# Surrogate-model predictions for materials that may not exist

Compound	Symmetry	System	Theory	Result
K2Mo4O13	P-1	-	ML-r2SCAN shifted to the HSE06 gap	birefringence at 589 nm 0.087
Ca3La2Be15P2S24	C2/m	at 300 K	ML-r2SCAN meta-GGA	isochoric heat capacity 1.84 MJ/(m³ K)